Estimates from a network trained on simulations for real and hypothetical materials.

CsZnGaF$_6$ (space group No. 74) | ML-HSE | estimated band gap E$_g$ 6.41 eV
C$_8$H$_{12}$N$_2$O$_8$Zn (space group No. 14) | ML-HSE | estimated band gap E$_g$ 4.56 eV
NaScHf$_2$O$_6$ (space group No. 15) | an ML model of an optimally tuned hybrid | estimated band gap E$_g$ 7.36 eV
UTa2Nb3CuNi3 (space group P2/m) | ML-HSE | estimated band gap E$_g$ 0.00 eV
C$_6$H$_{12}$Na$_2$O$_{12}$S$_2$ (space group No. 2) | ML-HSE | estimated band gap E$_g$ 4.45 eV
Ca$_2$V$_2$O$_7$ (space group No. 12) | ML-DD-r2SCANH with spin-orbit coupling | estimated band gap E$_g$ 6.09 eV
monoclinic TaRb2KO8 (space group P21/c, #14) | ML-HSE | estimated band gap E$_g$ 5.14 eV
RbAgSe$_2$Cl$_2$O$_4$ (space group No. 2) | ML-HSE | estimated band gap E$_g$ 3.65 eV